According to ML-r2SCAN+rVV10, C16H19BrAs2O2 [P21] has a cell volume per atom of 10.5 Å³/atom. At the ML-DFT (r2SCAN) level, RbPaNpO6 [Imma] shows a cell volume per atom of 19.4 Å³/atom. At the ML-r2SCAN+rVV10 level, CdRuO4 [P2/c] shows a cell volume per atom of 11.9 Å³/atom. At the ML-r2SCAN+U level, Y2AgMnO5 [P3] shows a cell volume per atom of 13.3 Å³/atom.